YMgIn<sub>12</sub>Au<sub>13</sub> in C2/m by ML-DFT (r2SCAN) => estimated energy gap 0.00 eV
Al18Co3Ni15Sn6Ge5Mo in Cmmm by ML-DFT (r2SCAN) => modulus of rigidity 74 GPa
MgCl<sub>2</sub>(0001)/GaAs(111)B interface, fit 2 by ML-r²SCAN+rVV10 with HSE06 band edges => E<sub>v</sub>(MgCl<sub>2</sub>) - E<sub>v</sub>(GaAs) -4.70 eV
Ca<sub>6</sub>HfO<sub>8</sub> in Fm-3m by ML-r²SCANh => ε<sub>inf</sub> 3.25
interface between BeAu and ZnO(0001) by ML-r²SCAN with HSE06 band edges (remark: this method failed a lab check) => electron barrier height -0.74 eV
amorphous Si73Y24Al3 oxide by ML-DFT (r2SCAN) (remark: a learned potential made the glass) => per-atom formation energy -3.12 eV per atom
K<sub>3</sub>Ag(C<sub>2</sub>O<sub>4</sub>)<sub>2</sub> in P-1 by ML-hybrid DFT (HSE06) => estimated energy gap 4.48 eV
interface between Lu and GaAs(001) by ML-DFT (r2SCAN) => specific interface energy γ<sub>i</sub> -3.33 J/m2
K<sub>10</sub>ErGa<sub>7</sub>Cu<sub>7</sub>F<sub>48</sub> in C2 by ML-r²SCAN+U (remark: 4f levels left out) => estimated energy gap 2.82 eV
BaNb2O4 in P212121, interstitial H by an ML model of the study of a defect (r²SCAN, against HSE06's band edges) (remark: further charges may be stable) => mid-gap defect formation energy in the most favourable chemical-potential limit 1.39 eV
interface between MoSi<sub>2</sub> and ZnO(0001) by ML-DFT (r2SCAN) => specific interface energy γ<sub>i</sub> -0.41 J/m2
YMo<sub>3</sub>O<sub>6</sub> in Ia-3 by ML-r²SCAN+U (remark: without LO-TO splitting) => highest Γ-point phonon frequency 641 1/cm
magnesium telluride in P6<sub>3</sub>mc, native magnesium interstitial (Mg<sub>i</sub>) by ML-r²SCAN with HSE06 band edges (remark: further charges may be stable) => (0/-1) charge transition level above the VBM 3.17 eV
Li<sub>6</sub>Ga<sub>3</sub>SiGeAu<sub>3</sub> in P-4m2 by ML-DFT (r2SCAN) => estimated energy gap 0.00 eV
(01-12) BeAl<sub>2</sub>Ta<sub>2</sub>O<sub>9</sub> surface in R-3c by ML-DFT (r2SCAN) => VBM depth below vacuum 7.59 eV
hexagonal GaN(11-20) on Li<sub>2</sub>S(110) by ML-r²SCAN+rVV10 (remark: this method failed a lab check) => interface separation energy 0.93 J/m2
In<sub>24</sub>V<sub>7</sub>SbO<sub>56</sub> in Fmm2, at 300 K by ML-DFT (r2SCAN) => isotopically pure κ<sub>ph</sub> 2.67 W/(m·K)
MgIn4Sn in C2/c by ML-DFT (r2SCAN) => formation energy per atom 0.02 eV per atom
SrCaMgAsP in Cmc2<sub>1</sub> by ML-r²SCAN+rVV10 => m<sub>h</sub>* 0.64 m0
(12-30) La<sub>3</sub>MgInS<sub>7</sub> surface in P6<sub>3</sub>, from the bulk band edges by ML-hybrid DFT (HSE06) => VBM depth below vacuum 6.16 eV
(131) LaRh<sub>2</sub>P surface in Cmcm by ML-DFT (r2SCAN) => E<sub>vac</sub> − E<sub>F</sub> 3.59 eV
AgAlSi<sub>2</sub>As<sub>4</sub> in Pmn2<sub>1</sub>, neutral silver vacancy defect (VAg), Ag-rich by ML-DFT (r2SCAN) => defect formation enthalpy ΔH<sub>f</sub> 0.45 eV
Mg<sub>15</sub>CdS<sub>16</sub> in Im-3m by ML-r²SCAN, without spin-orbit coupling, over all directions => electron effective mass m* 0.38 m0
Bi4O4I3Cl in Amm2 by ML-r²SCAN+rVV10 => electron effective mass m* 0.37 m0
Ba<sub>3</sub>Mg<sub>3</sub>Bi<sub>6</sub>Te<sub>2</sub>Se<sub>13</sub> in P2<sub>1</sub> by ML-r²SCAN+rVV10 (remark: without LO-TO splitting) => highest Γ-point phonon frequency 272 1/cm
(110) Rb<sub>2</sub>MgF<sub>4</sub> surface in Pbam by ML-DFT (r2SCAN) => surface energy γ 0.34 J/m2
C4H10N2O10Zn in C2/c, (001) surface by ML-DFT (r2SCAN) => surface energy γ 0.23 J/m2
Zr<sub>6</sub>RuMn<sub>2</sub> in P-62m by ML-DFT (r2SCAN) => electron-phonon resistivity at 300 K 124 uOhm cm
CaTaS<sub>2</sub>N in Pmc2<sub>1</sub> by ML-DFT (r2SCAN) => ε<sub>inf</sub> 8.9
(110) FeCo<sub>5</sub>Ga<sub>6</sub> surface in Immm by ML-DFT (r2SCAN) => E<sub>vac</sub> − E<sub>F</sub> 4.62 eV
LaAl<sub>0.75</sub>Lu<sub>0.25</sub>O<sub>3</sub>/K<sub>0.5</sub>Ag<sub>0.5</sub>SbO<sub>3</sub> heterojunction, (001) orientation, at the in-plane lattice constant of SrTiO<sub>3</sub> by an ML model of a dielectric-dependent hybrid + SOC (remark: this method failed a lab check) => E<sub>v</sub>(LaAl<sub>0.75</sub>Lu<sub>0.25</sub>O<sub>3</sub>) - E<sub>v</sub>(K<sub>0.5</sub>Ag<sub>0.5</sub>SbO<sub>3</sub>) -0.25 eV